| compound | functional | remark | result |
|---|---|---|---|
| amorphous Si90Sc10 oxynitride with 9% N | ML-HSE06 hybrid DFT | a learned potential made the glass | predicted energy gap including band tails 5.0 eV |
| a-Ge0.18As0.26Te0.46Se0.1 | ML-HSE06 hybrid DFT | a learned potential made the glass | predicted energy gap excluding band tails 1.5 eV |
| amorphous Sb61Y39 oxynitride with 28% N | ML-HSE06 hybrid DFT | a learned potential made the glass | predicted energy gap including band tails 3.0 eV |
| a-As0.42Sb0.23Te0.35 | ML-r2SCAN+D3 | a learned potential made the glass | predicted energy gap excluding band tails 1.0 eV |
| a-Ge0.4As0.06Se0.54 | ML-HSE06 hybrid DFT | a learned potential made the glass | predicted energy gap excluding band tails 2.0 eV |
| amorphous Ge37S54Te9 | ML-HSE06 hybrid DFT | a learned potential made the glass | predicted energy gap excluding band tails 2.3 eV |
| a-Ga0.21Ge0.25Te0.54 | ML-HSE06 hybrid DFT | a learned potential made the glass | predicted energy gap excluding band tails 1.5 eV |
| a-SiTaAlOxNy (Si:Ta:Al = 50:40:10, O:N = 86:14) | ML-r2SCAN meta-GGA | a learned potential made the glass | predicted energy gap including band tails 2.9 eV |
| a-TaGaLaOxNy (Ta:Ga:La = 51:43:6, O:N = 77:23) | ML-r2SCAN meta-GGA | a learned potential made the glass | predicted energy gap including band tails 2.9 eV |
| a-La0.6Ti0.35Si0.05O1.7 | ML-HSE06 hybrid DFT | a learned potential made the glass | predicted energy gap including band tails 4.8 eV |
| a-Si0.09As0.37Se0.54 | ML-r2SCAN+D3 | a learned potential made the glass | predicted energy gap excluding band tails 1.8 eV |
| a-Sb0.26S0.74 | ML-r2SCAN+D3 | a learned potential made the glass | predicted energy gap excluding band tails 1.4 eV |
| amorphous Ge13Sb4As68S15 | ML-r2SCAN+D3 | a learned potential made the glass | predicted energy gap excluding band tails 1.3 eV |
| amorphous As30Ge22Ga27S21 | ML-r2SCAN+D3 | a learned potential made the glass | predicted energy gap excluding band tails 1.6 eV |
| a-Al0.23Ge0.27As0.1Se0.4 | ML-r2SCAN+D3 | a learned potential made the glass | predicted energy gap excluding band tails 1.8 eV |
| a-SiSrMgOxNy (Si:Sr:Mg = 65:25:10, O:N = 64:36) | ML-r2SCAN meta-GGA | a learned potential made the glass | predicted energy gap including band tails 3.3 eV |
| a-Si0.63Y0.31Ta0.06O1.875 | ML-HSE06 hybrid DFT | a learned potential made the glass | predicted energy gap including band tails 5.6 eV |
| a-Mg0.64La0.26Ga0.1O1.18 | ML-HSE06 hybrid DFT | a learned potential made the glass | predicted energy gap including band tails 4.6 eV |
| amorphous Si59Y31Mg10 oxide | ML-r2SCAN meta-GGA | a learned potential made the glass | predicted energy gap including band tails 4.7 eV |
| a-Ge0.6Si0.13Se0.27 | ML-HSE06 hybrid DFT | a learned potential made the glass | predicted energy gap excluding band tails 1.6 eV |
| amorphous As43Si27S30 | ML-HSE06 hybrid DFT | a learned potential made the glass | predicted energy gap excluding band tails 2.3 eV |
| amorphous Sr50Si38Ta12 oxynitride with 39% N | ML-r2SCAN meta-GGA | a learned potential made the glass | predicted energy gap including band tails 2.8 eV |
| a-TaYSiOxNy (Ta:Y:Si = 55:23:22, O:N = 60:40) | ML-HSE06 hybrid DFT | a learned potential made the glass | predicted energy gap including band tails 3.4 eV |
| a-Si0.6La0.21Ta0.19O1.99 | ML-r2SCAN meta-GGA | a learned potential made the glass | predicted energy gap including band tails 4.2 eV |
| a-Ge0.07Si0.1Sb0.45Te0.38 | ML-r2SCAN+D3 | a learned potential made the glass | predicted energy gap excluding band tails 1.0 eV |
| amorphous Sr82Ti11Si7 oxide | ML-r2SCAN meta-GGA | a learned potential made the glass | predicted energy gap including band tails 3.2 eV |
| a-Sr0.34Al0.28Si0.22Mg0.16O1.36 | ML-r2SCAN meta-GGA | a learned potential made the glass | predicted energy gap including band tails 4.0 eV |
| a-Si0.48Al0.46Sr0.06O1.71 | ML-HSE06 hybrid DFT | a learned potential made the glass | predicted energy gap including band tails 5.6 eV |
| a-Ge0.28As0.18S0.54 | ML-HSE06 hybrid DFT | a learned potential made the glass | predicted energy gap excluding band tails 2.5 eV |
| a-Ge0.13Sb0.12Se0.75 | ML-HSE06 hybrid DFT | a learned potential made the glass | predicted energy gap excluding band tails 2.0 eV |
| a-Ga0.09As0.42Se0.1S0.39 | ML-HSE06 hybrid DFT | a learned potential made the glass | predicted energy gap excluding band tails 2.2 eV |
| a-Si0.35Te0.65 | ML-HSE06 hybrid DFT | a learned potential made the glass | predicted energy gap excluding band tails 1.8 eV |